Estimated by a model fitted to DFT

{"compound": "h-BN", "space_group": "P63/mmc", "system": "Al on B's site next to interstitial Ni", "method": "ML-predicted HSE06", "binding energy (positive if they attract) (Al_B(0) + Ni_i(+1) → Al_B–Ni_i(+1)) [eV]": 0.65}
{"compound": "wurtzite AlN", "system": "substitutional Sr impurity at the Al site neighboring a substitutional S impurity at the N site", "method": "estimated HSE06", "binding energy (positive if they attract) (Fermi level at mid-gap) [eV]": 0.56}
{"compound": "monoclinic ZrO2", "space_group": "P21/c", "system": "Li on Zr's site next to W on Zr's site", "method": "ML-predicted HSE06", "binding energy (positive if they attract) (Li_Zr(-3) + W_Zr(0) → Li_Zr–W_Zr(-3)) [eV]": 0.17}
{"compound": "C", "space_group": "Fd-3m", "system": "Ni interstitial neighboring a substitutional Sn impurity", "method": "ML-HSE06", "binding energy (positive if they attract) (between neutral defects) [eV]": 0.55}
{"compound": "sapphire (Al2O3)", "system": "Cl interstitial neighboring a substitutional Ga impurity at the Al site", "method": "surrogate HSE06", "binding energy (positive if they attract) (Ga_Al(-2) + Cl_i(-1) → Ga_Al–Cl_i(-3)) [eV]": 0.18}
{"compound": "zinc-blende GaSb", "space_group": "F-43m", "system": "H interstitial neighboring a substitutional Sn impurity at the Ga site", "method": "estimated HSE06", "binding energy (positive if they attract) (between neutral defects) [eV]": 1.05}
{"compound": "wurtzite GaN", "space_group": "P63mc", "system": "F on N's site next to interstitial Ga", "method": "surrogate HSE06", "binding energy (positive if they attract) (F_N(0) + Ga_i(+1) + 2 e⁻ → F_N–Ga_i(-1)) [eV]": 2.03}
{"compound": "hexagonal La2O3", "system": "substitutional Lu impurity at the La site neighboring a substitutional In impurity at the La site", "method": "ML-HSE06", "binding energy (positive if they attract) (In_La(-2) + Lu_La(0) → In_La–Lu_La(-2)) [eV]": 0.14}
{"compound": "m-HfO2", "system": "N interstitial neighboring a Hf interstitial", "method": "ML-predicted HSE06", "binding energy (positive if they attract) (Hf_i(0) + N_i(-3) → Hf_i–N_i(-3)) [eV]": 0.98}
{"compound": "ZB GaAs", "system": "Cr interstitial neighboring a substitutional Nb impurity at the Ga site", "method": "surrogate HSE06", "binding energy (positive if they attract) (Nb_Ga(0) + Cr_i(0) → Nb_Ga–Cr_i(0)) [eV]": 0.61}
{"compound": "alpha-quartz SiO2", "system": "Li interstitial neighboring the Cu interstitial", "method": "ML-predicted HSE06", "binding energy (positive if they attract) (Cu_i(+2) + Li_i(+1) → Cu_i–Li_i(+3)) [eV]": -1.48}
{"compound": "bixbyite In2O3", "space_group": "Ia-3", "system": "Al on In's site next to Ni on In's site", "method": "ML-HSE06", "binding energy (positive if they attract) (Al_In(+1) + Ni_In(+1) → Al_In–Ni_In(+2)) [eV]": 0.13}
{"compound": "diamond-cubic Ge", "space_group": "Fd-3m", "system": "N on Ge's site next to interstitial Na", "method": "surrogate HSE06", "binding energy (positive if they attract) (N_Ge(-1) + Na_i(+1) → N_Ge–Na_i(0)) [eV]": 0.91}
{"compound": "2H-MoS2", "system": "Na interstitial neighboring a substitutional P impurity at the Mo site", "method": "ML-estimated HSE06", "binding energy (positive if they attract) (Fermi level at the valence band's top) [eV]": 0.39}
{"compound": "tungstenite (WS2)", "space_group": "P63/mmc", "system": "Co interstitial neighboring a substitutional Re impurity at the W site", "method": "ML-predicted HSE06", "binding energy (positive if they attract) (Re_W(0) + Co_i(+1) → Re_W–Co_i(+1)) [eV]": 0.03}
{"compound": "tetragonal TiSrO3", "space_group": "I4/mcm", "system": "Li interstitial neighboring a substitutional Mo impurity at the Sr site", "method": "estimated HSE06", "binding energy (positive if they attract) (Fermi level at mid-gap) [eV]": 0.17}
{"compound": "rutile TiO2", "space_group": "P42/mnm", "system": "substitutional P impurity at the Ti site neighboring a substitutional Nb impurity at the Ti site", "method": "surrogate HSE06", "binding energy (positive if they attract) (Nb_Ti(+1) + P_Ti(+1) → Nb_Ti–P_Ti(+2)) [eV]": 0.09}
{"compound": "beta-Si3N4", "system": "substitutional Sn impurity at the Si site neighboring a substitutional Ge impurity at the Si site", "method": "ML-predicted HSE06", "binding energy (positive if they attract) (Ge_Si(0) + Sn_Si(-2) → Ge_Si–Sn_Si(-2)) [eV]": 0.07}
{"compound": "zinc-blende SiGe", "space_group": "F-43m", "system": "interstitial C next to interstitial O, an ordered alloy", "method": "ML-predicted HSE06", "binding energy (positive if they attract) (C_i(0) + O_i(0) → C_i–O_i(0)) [eV]": 1.13}
{"compound": "4H-SiC", "system": "O interstitial neighboring a substitutional Sc impurity at the Si site", "method": "surrogate HSE06", "binding energy (positive if they attract) (between neutral defects) [eV]": 1.33}
{"compound": "beta-Ga2O3", "space_group": "C2/m", "system": "Ga interstitial neighboring a substitutional Ge impurity at the Ga site", "method": "ML-predicted HSE06", "binding energy (positive if they attract) (Ge_Ga(+1) + Ga_i(+3) → Ge_Ga–Ga_i(+4)) [eV]": -1.07}
{"compound": "hafnon (HfSiO4)", "system": "substitutional Fe impurity at the Si site neighboring a substitutional B impurity at the Si site", "method": "ML-predicted HSE06", "binding energy (positive if they attract) (B_Si(+1) + Fe_Si(+1) → B_Si–Fe_Si(+2)) [eV]": 0.38}
{"compound": "diamond cubic Si", "space_group": "Fd-3m", "system": "substitutional B impurity neighboring a substitutional As impurity", "method": "surrogate HSE06", "binding energy (positive if they attract) (between neutral defects) [eV]": 1.51}
{"compound": "HfZrO4", "space_group": "Pc", "system": "As on Hf's site next to As on O's site, an ordered alloy", "method": "ML-estimated HSE06", "binding energy (positive if they attract) (between neutral defects) [eV]": 3.04}
{"compound": "zinc-blende CdTe", "space_group": "F-43m", "system": "As on Te's site next to F on Te's site", "method": "ML-HSE06", "binding energy (positive if they attract) (As_Te(+1) + F_Te(+1) → As_Te–F_Te(+2)) [eV]": 0.2}
{"compound": "ZnGaInO4", "space_group": "P2/m", "system": "substitutional Ta impurity at the In site neighboring a substitutional Sc impurity at the Zn site, ordered alloy", "method": "surrogate HSE06", "binding energy (positive if they attract) (Sc_Zn(+1) + Ta_In(+2) → Sc_Zn–Ta_In(+3)) [eV]": -0.4}
{"compound": "alpha-SnO", "space_group": "P4/nmm", "system": "Ag on Sn's site next to interstitial H", "method": "surrogate HSE06", "binding energy (positive if they attract) (between neutral defects) [eV]": 1.11}
{"compound": "wurtzite BeO", "space_group": "P63mc", "system": "substitutional Ta impurity at the Be site neighboring a substitutional S impurity at the O site", "method": "ML-HSE06", "binding energy (positive if they attract) (between neutral defects) [eV]": 1.04}
{"compound": "2H-WSe2", "system": "substitutional Ti impurity at the W site neighboring a substitutional La impurity at the W site", "method": "surrogate HSE06", "binding energy (positive if they attract) (La_W(+1) + Ti_W(0) → La_W–Ti_W(+1)) [eV]": 0.96}
{"compound": "zinc-blende ZnS", "space_group": "F-43m", "system": "Li interstitial neighboring a substitutional Br impurity at the S site", "method": "ML-HSE06", "binding energy (positive if they attract) (between neutral defects) [eV]": 1.32}
{"compound": "alpha-quartz GeO2", "space_group": "P3121", "system": "substitutional Y impurity at the Ge site neighboring a substitutional W impurity at the Ge site", "method": "ML-predicted HSE06", "binding energy (positive if they attract) (W_Ge(+1) + Y_Ge(-1) → W_Ge–Y_Ge(0)) [eV]": 1.18}
{"compound": "wurtzite ZnO", "system": "Li interstitial neighboring an O vacancy", "method": "estimated HSE06", "binding energy (positive if they attract) (between neutral defects) [eV]": 0.1}